Approximate values: calculated results with some random noise added.

System: AlOCl on TeO2 (remark: this method failed a lab check: barrier for holes); functional: approximate r²SCAN+rVV10 with HSE06 band edges; valence band offset of the bottom layer with respect to the top layer: about 2.46 eV.
Note on MoSe2 on antimonene (remark: this method failed a lab check: barrier for holes): valence band offset of the bottom layer with respect to the top layer with approximate r²SCAN+rVV10 with HSE06 band edges is 0.68 eV.
The approximate r²SCAN+rVV10 with HSE06 band edges result for the valence band offset of the bottom layer with respect to the top layer of MoTeS on CdI2 (remark: this method failed a lab check: barrier for holes) is -0.76 eV.
Property: valence band offset of the bottom layer with respect to the top layer; system: the 2D heterostructure WSeS/Mo0.5W0.5Se2 (remark: this method failed a lab check: barrier for holes); approximate r²SCAN+rVV10 with HSE06 band edges value: 0.15 eV.
Within approximate r²SCAN+rVV10 with HSE06 band edges, the valence band offset of the bottom layer with respect to the top layer for CaFI on ZrNI (remark: this method failed a lab check: barrier for holes) comes to 1.34 eV.
When the 2D heterostructure LaOI/GaSe (remark: this method failed a lab check: barrier for holes) is treated with approximate r²SCAN+rVV10 with HSE06 band edges, the valence band offset of the bottom layer with respect to the top layer is 0.25 eV.
The entry for the 2D heterostructure PbBi2Te4/In2Se3-oct (remark: this method failed a lab check: barrier for holes) records the approximate r²SCAN+rVV10 with HSE06 band edges valence band offset of the bottom layer with respect to the top layer as -1.36 eV.
Approximate r²SCAN+rVV10 with HSE06 band edges valence band offset of the bottom layer with respect to the top layer for the 2D heterostructure GeBi2Te4/SnS2 (remark: this method failed a lab check: barrier for holes): -1.87 eV.
The approximate r²SCAN+rVV10 with HSE06 band edges prediction for the valence band offset of the bottom layer with respect to the top layer of the 2D heterostructure BiBrTe/SnS2 (remark: this method failed a lab check: barrier for holes) is -1.6 eV.
We report the approximate r²SCAN+rVV10 with HSE06 band edges valence band offset of the bottom layer with respect to the top layer for HfS2 on BiClTe (remark: this method failed a lab check: barrier for holes) as about 1.28 eV.
Estimated valence band offset of the bottom layer with respect to the top layer for the 2D heterostructure HfSSe/Mo0.75W0.25Se2 (remark: this method failed a lab check: barrier for holes) (approximate r²SCAN+rVV10 with HSE06 band edges): 0.62 eV.
Result for the 2D heterostructure BiOCl/PbO (remark: this method failed a lab check: barrier for holes), approximate r²SCAN+rVV10 with HSE06 band edges level, valence band offset of the bottom layer with respect to the top layer: 3.0 eV.
Method: approximate r²SCAN+rVV10 with HSE06 band edges; property: valence band offset of the bottom layer with respect to the top layer; structure: the 2D heterostructure PbBi2Te4/WS2 (remark: this method failed a lab check: barrier for holes); value: -0.04 eV.
For the 2D heterostructure ScOBr/HfS2 (remark: this method failed a lab check: barrier for holes), the valence band offset of the bottom layer with respect to the top layer expected from approximate r²SCAN+rVV10 with HSE06 band edges is 1.11 eV.
When the 2D heterostructure CF/SbI3 (remark: this method failed a lab check: barrier for holes) is treated with approximate r²SCAN+rVV10 with HSE06 band edges, the valence band offset of the bottom layer with respect to the top layer is about 2.43 eV.
The predicted valence band offset of the bottom layer with respect to the top layer for the 2D heterostructure Mo0.25W0.75Te2/SnS (remark: this method failed a lab check: barrier for holes), using approximate r²SCAN+rVV10 with HSE06 band edges, is -0.33 eV.
Applied to the 2D heterostructure CdI2/BiI3 (remark: this method failed a lab check: barrier for holes), approximate r²SCAN+rVV10 with HSE06 band edges gives the valence band offset of the bottom layer with respect to the top layer as about -0.11 eV.
